Wherever a method is named below, the value is a machine-learned estimate of what it would give, not a calculation or measurement. Some random noise has been added.

For reference, the ML-predicted HSE06 Eb for neutral defects (energy cost of separating the pair) for the complex formed by a Cu interstitial and a Zn interstitial in GaP is 0.3 eV.
Within ML-predicted HSE06, the binding energy E_b (neutral pair from neutral constituents, energy cost of separating the pair) for a complex of an interstitial B atom and a S substitutional on C in 4H-carborundum comes to 0.8 eV.
For CuZn (110) on Zr-terminated Zr2SnC (0001) (211 MAX type) with 0.81 ML of F between them (remark: this method has passed no lab check, and failed one on pairs that react), we find the ML-predicted r2SCAN+rVV10 relaxed film-substrate work of separation to be 0.46 J m⁻².
Question: For In occupying one Ge site at the Ge (110) face beneath a layer of C49-TiSi2 (remark: an idealized interface), what is the best-site segregation energy in ML-predicted r2SCAN? Answer: -0.70 eV.
With ML-predicted HSE06, the binding energy (positive if they attract) (between neutral defects) for a Cu–N defect pair (Cu(i)–N(Ge)) in diamond-cubic Ge (Fd-3m) is about 1.54 eV.
Checked the ML-predicted HSE06 binding energy E<sub>b</sub> for neutral pair from neutral constituents (energy cost of separating the pair) for N replacing Si adjacent to B replacing Si in zincblende GeSi (No. 216, ordered alloy) and got 1.0 eV.
In the case of an interstitial Pt atom where TiB2 meets Ge (001) (remark: an idealized interface), the interfacial segregation energy from ML-predicted r2SCAN is about -3.2 eV.
For Tl (0001) bonded to MoB2 (01-12) (rhombohedral MoB2 type) with S at 1.42 monolayer coverage in between (remark: not checked against measurements), the work of separation (relaxed, with the impurity staying on whichever surface gives the lower energy) expected from ML-predicted r2SCAN is 0.6 J m⁻².
For the Au–vacancy complex (Au_{i}–V_{Sr}) in tetragonal SrTiO3, we find the ML-predicted HSE06 association energy (neutral defects, positive means attraction) to be about 3.58 eV.
